Values estimated by a neural network for possibly hypothetical materials (not first-principles results):

CaSiO₃ [C2/c], hydrogen in an interstitial position
functional: an ML model of the study of a defect (r2SCAN, against HSE06's band edges)
remark: further charges may be stable
defect formation energy (DFE) with EF at the center of the band gap, under defect-favoring growth conditions: 1.10 eV

Lu₂Ba₃O₆ [I4/mmm], hydrogen in an interstitial position
functional: an ML model of the study of a defect (r2SCAN, against HSE06's band edges)
remark: further charges may be stable
defect formation energy (DFE) with EF at the center of the band gap, under defect-favoring growth conditions: 0.48 eV

Nb₂SrO₆ [Pbam], molybdenum replacing niobium, in the growth that favours it most
functional: ML-r2SCAN with HSE06 band edges
remark: further charges may be stable
formation energy with the Fermi level at midgap: -1.19 eV

Cd5ZnO6 [C2/m], interstitial Mn
functional: an ML model of the study of a defect (r2SCAN, against HSE06's band edges)
remark: further charges may be stable
defect formation energy (DFE) with EF at the center of the band gap, under defect-favoring growth conditions: -1.34 eV